These notes report only estimates from a machine-learned model of what the named methods would give, not calculations or measurements. Some random noise has been added.

Estimated r2SCAN+rVV10 puts the interfacial work of separation (both surfaces relaxed, impurity retained by the one that binds it more strongly) for the Zn(0001)/ζ-Fe2N-type W2C(101) boundary decorated with an amount of B equivalent to 0.29 ML (remark: this method has passed no lab check, and failed one on pairs that react) at 1.3 J/m2.
The estimated r2SCAN value of the segregation energy per atom (most stable interface position minus a position inside the semiconductor) for one B atom in an interstitial position at the buried interface of Y-covered Si(111) (remark: an idealized interface) is -4.8 eV.
According to estimated HSE06, the total association energy (energy released when the vacancy and all dopants come together, all species neutral) for a dopant-vacancy complex of composition CZn3V in Si (Fd-3m) equals 5.50 eV.
Question: For an interface holding Cl at 6.7 atoms per nm² between Ca(001) and B-ended ZrB2(0001) (aluminium diboride structure) (remark: not checked against measurements), what is the relaxed separation energy per unit area in estimated r2SCAN? Answer: about 2.6 J/m2.
